Surrogate-model predictions

## NiGe(011) covered by Sr(111)
estimated r2SCAN+rVV10 results
remark: this method has passed no lab check, and failed one on pairs that react
work of interfacial separation per unit area: 2.04 J/m^2

## Fm-3m ScS(100) on Fd-3m HfMo2(110)
estimated r2SCAN+rVV10 results
interface separation energy: 2.33 J/m^2

## RuO2(101)/ThIr5(0001) interface
estimated r2SCAN+rVV10 results
interface separation energy: 3.51 J/m^2

## Fd-3m LiGa(100) on P213 RuSi(100)
estimated r2SCAN+rVV10 results
remark: this method failed a lab check: work of separation
interface separation energy: 2.4 J/m^2

## Im-3m Cr(100) on I4/mmm TiH2(101)
estimated r2SCAN+rVV10 results
interface separation energy: 2.57 J/m^2

## Zr3Ge(100)/ZrW2(100) interface
estimated r2SCAN+rVV10 results
interface separation energy: 4.69 J/m^2

## P63/mmc Cr2AlC(0001) on Fm-3m K2Pt(111)
estimated r2SCAN+rVV10 results
remark: this method failed a lab check: work of separation
interface separation energy: 0.82 J/m^2

## AlB2(0001)/ferroelectric orthorhombic ZrO2(110) interface
estimated r2SCAN+rVV10 results
remark: this method failed a lab check: work of separation
interface separation energy: 1.51 J/m^2

## PrH2(110)/GaAs(110) interface
estimated r2SCAN+rVV10 results
remark: this method failed a lab check: work of separation
interface separation energy: 1.69 J/m^2

## PdGa(110)/ZnFe2O4(110) interface
estimated r2SCAN+rVV10 results
remark: this method failed a lab check: work of separation
interface separation energy: 1.77 J/m^2

## YInO3(10-10)/Ba3P4(110) interface
estimated r2SCAN+rVV10 results
interface separation energy: 1.37 J/m^2

## Ca2Si(001)/Cs2P3(100) interface
estimated r2SCAN+rVV10 results
interface separation energy: 0.57 J/m^2

## ScRh3(100)/LaMg3(110) interface
estimated r2SCAN+rVV10 results
interface separation energy: 3.9 J/m^2

## Ti3InN(100)/Pt(111) interface
estimated r2SCAN+rVV10 results
interface separation energy: 5.03 J/m^2

## NbP(001)/ThRh3(100) interface
estimated r2SCAN+rVV10 results
interface separation energy: 5.2 J/m^2

## Ca3VN3(010)/BaAl2O4(10-10) interface
estimated r2SCAN+rVV10 results
interface separation energy: 2.68 J/m^2

## tetragonal ZrO2(100)/La2O2S(0001) interface
estimated r2SCAN+rVV10 results
interface separation energy: 1.82 J/m^2

## Fm-3m ThSe(100) on Amm2 BaTiO3(010)
estimated r2SCAN+rVV10 results
remark: this method failed a lab check: work of separation
interface separation energy: 1.52 J/m^2

## Tb(10-10)/AlN(11-20) interface
estimated r2SCAN+rVV10 results
remark: this method failed a lab check: work of separation
interface separation energy: 2.43 J/m^2

## tetragonal ZrO2(101)/GaSe(0001) (P6_3/mmc) interface
estimated r2SCAN+rVV10 results
interface separation energy: 0.48 J/m^2

## MgAg(100)/ScPt3(100) interface
estimated r2SCAN+rVV10 results
interface separation energy: 3.58 J/m^2

## NbB(010)/MgTa2O6(100) interface
estimated r2SCAN+rVV10 results
remark: this method failed a lab check: work of separation
interface separation energy: 2.06 J/m^2

## SrPd5(10-10)/Ca3VN3(001) interface
estimated r2SCAN+rVV10 results
remark: this method failed a lab check: work of separation
interface separation energy: 2.83 J/m^2

## TaGe2(10-11)/Sb2Te3(0001) interface
estimated r2SCAN+rVV10 results
remark: this method failed a lab check: work of separation
interface separation energy: 0.97 J/m^2

## LaNi2(110)/Lu2WO6(101) interface
estimated r2SCAN+rVV10 results
remark: this method failed a lab check: work of separation
interface separation energy: 1.89 J/m^2

## NiSb(10-11)/MgI2(01-11) interface
estimated r2SCAN+rVV10 results
remark: this method failed a lab check: work of separation
interface separation energy: 0.71 J/m^2

## Ag(110)/MoP(0001) interface
estimated r2SCAN+rVV10 results
interface separation energy: 2.85 J/m^2

## Pm-3m NbRh3(100) on Pca21 CoAsS(010)
estimated r2SCAN+rVV10 results
remark: this method failed a lab check: work of separation
interface separation energy: 3.2 J/m^2

## V3B4(112)/LaCu2(10-11) interface
estimated r2SCAN+rVV10 results
interface separation energy: 3.05 J/m^2

## VC(001) covered by Y(0001)
estimated r2SCAN+rVV10 results
remark: this method has passed no lab check, and failed one on pairs that react
work of interfacial separation per unit area: 2.86 J/m^2

## TaN-terminated Ta2N(11−21) covered by Pb(001)
estimated r2SCAN+rVV10 results
remark: this method has passed no lab check, and failed one on pairs that react
work of interfacial separation per unit area: 1.87 J/m^2

## Zr9S2(001)/WSi2(001) interface
estimated r2SCAN+rVV10 results
interface separation energy: 4.21 J/m^2